Estimated by a model fitted to DFT

rhombohedral Sb (01-15)/TaN (10-10) [P-6m2] stack
functional: ML-predicted r²SCAN+rVV10
work of separation: 0.5 J m-2

face-centered cubic Ni (111)/hexagonal Al₅C₃N (0001) stack
functional: ML-predicted r²SCAN+rVV10
remark: this method failed a lab check: work of separation
work of separation: 1.94 J m-2

tetragonal ZrH₂ (101)/tetragonal GeO₂ (110) stack
functional: ML-predicted r²SCAN+rVV10
remark: this method failed a lab check: work of separation
work of separation: 2.01 J m-2

hexagonal TiB₂ (0001)/orthorhombic Rb₂PtS₂ (011) stack
functional: ML-predicted r²SCAN+rVV10
remark: this method failed a lab check: work of separation
work of separation: 0.7 J m-2